amorphous P–Si–Nb–O (19.4 at.% P, 9 at.% Si, 1.5 at.% Nb and 70.1 at.% O) / ML-r2SCAN+rVV10 (remark: a learned potential made the glass) / elastic modulus (E): 57 GPa
Hf0.57Ti0.23Nb0.2O2.1 glass / ML-r2SCAN+rVV10 (remark: a learned potential made the glass) / elastic modulus (E): 129 GPa